Properties predicted by machine learning.

- Tl9As3W3S16 (space group P4_2/nmc), neutral point defect V_{S}: ML-r²SCAN total magnetic moment change ΔM upon vacancy formation -0.001 μB
- LaMn4O(BO3)3 (space group Cm): ML-r²SCAN+U electron effective mass mn* (density of states) 0.54 mₑ
- ZrRh4Zn3 (space group C2/m): ML-r²SCAN plasma frequency along the direction where it is highest 4.50 eV
- Cs4Ru2OCl10 (space group I4/mmm): ML-HSE birefringence 0.453
- Ca2Rh5Al4 (space group Fmmm): ML-r²SCAN Im ε_inter at ħω = 1.5 eV 19.4
- V4Sb3Ir (space group P4/mmm): ML-r²SCAN lightness in the CIE L*a*b* color space 76.7
- ZnNiO(SbO4) (space group Pnma): ML-r²SCAN+U electron effective mass mn* (density of states) 2.52 mₑ
- ordered CaIr2Sb1.5As0.5 (space group P-4m2): ML-r²SCAN real permittivity ε′ at 633 nm -2.6